crystal  symmetry  case  theory  mean electron effective mass [electron masses]
orthorhombic Mo1 O5 Pt1  Pmc21, orthorhombic  -  ML-r2SCAN meta-GGA  0.96
monoclinic Al1 K1 P2 S7  C2, monoclinic  -  ML-r2SCAN meta-GGA  1.34
monoclinic Br5 Cl3 H2 Nb4 P6  Pc, monoclinic  -  ML-r2SCAN+rVV10  3.2
tetragonal Mn1 O22 P8 Zn1  P4/mnc, tetragonal  -  ML-r2SCAN meta-GGA  0.61
orthorhombic Cs1 K2 Se4 Ta1  Fddd, orthorhombic  -  ML-r2SCAN+rVV10  1.65
monoclinic Am2 O9 W2  P21/c, monoclinic  -  ML-r2SCAN meta-GGA  15.9
monoclinic Cs1 Rh5 Se8  C2/m, monoclinic  -  ML-r2SCAN meta-GGA  1.00
orthorhombic Cu2 Li1 O2  Pnma, orthorhombic  -  ML-r2SCAN+U  4.3
beta-Ag2CdI4  I-42m, tetragonal  -  ML-r2SCAN+rVV10  0.258
Na2MnO2  Immm  -  ML-r2SCAN meta-GGA  0.43
triclinic H7 N3 O3 S1 Si8  P-1, triclinic  -  ML-r2SCAN+rVV10  2.39
monoclinic Ag1 Ba2 Br1 O2  Cm, monoclinic  -  ML-r2SCAN+rVV10  0.83
triclinic Cl9 Ga2 In2 Sb1 Te6  P-1, triclinic  -  ML-r2SCAN+rVV10  1.38
tetragonal In2 Mg1 P4 Sn1  I-42m, tetragonal  carriers: electrons  ML-HSE06 with spin-orbit coupling where it matters, over all directions  0.143
monoclinic F1 La1 S2 Zn1  P21/m, monoclinic  -  ML-r2SCAN meta-GGA  0.77
Ag2MgTiSe4  I-4  -  ML-r2SCAN meta-GGA  1.45
monoclinic Bi2 O2 Se3 Sr2  C2/m, monoclinic  -  ML-r2SCAN+rVV10  0.41
monoclinic CuH11C10N4O4  C2/c, monoclinic  -  ML-r2SCAN+rVV10  9.5
tetragonal Ba6 N2 Te3  I4/mmm, tetragonal  -  ML-r2SCAN+rVV10  0.52
orthorhombic Se2 Sn1 Sr1  Pmn21, orthorhombic  -  ML-r2SCAN+rVV10  0.258
monoclinic Bi1 Cu2 S4 Sb1  Pm, monoclinic  -  ML-r2SCAN+rVV10  0.42
monoclinic Au1 Cu1 Na2 S2  C2/m, monoclinic  -  ML-r2SCAN+rVV10  0.40
tetragonal Br3 K2 Rb5 S2  I4/mmm, tetragonal  -  ML-r2SCAN+rVV10  0.39
tetragonal Au1 Br5 K2  I4mm, tetragonal  -  ML-r2SCAN+rVV10  0.90